Estimates, from a fitted model

# ML-estimated heat conductivity [W/(m K)]; ML-estimated highest phonon frequency [THz]; ML-estimated melting temperature [K]; ML-estimated formation enthalpy [eV/atom]
CuCo0.8Sn1.2O4 = 4.81 20.7 1500 -1.5
BeAl1.95Cr0.05O4 = 23.8 27.2 2200 -3.4
AlGdTe3 = 0.84 9.39 1300 -1.1
monoclinic DyTi4O8 [P2_1/c, No. 14] = 2.40 21.6 2100 -3.4
RhBiO = 6.0 12.9 1500 -0.74
SrGd2Se4 = 1.33 6.15 1800 -2.2
CaSiAs2 = 5.0 13.0 1400 -0.69
SbF5 (antimony(V) fluoride) = 2.57 22.3 370 -2.3
Zn3Ru6BrO19 = 6.4 22.0 1300 -1.1
AsSnTe3 = 0.60 6.40 720 -0.15
Cd0.13Hg0.87Te = 0.86 4.60 910 -0.20
Hf3SnTeSe6 = 1.37 6.66 1500 -1.2
AgSmS2 = 0.94 8.37 1500 -1.5
Mn3P2Te6 = 2.12 11.6 940 -0.28
Mg2Ge5N8 = 20.2 25.9 1700 -0.51
Pm2S3 (promethium sesquisulfide) = 2.05 9.43 2000 -2.4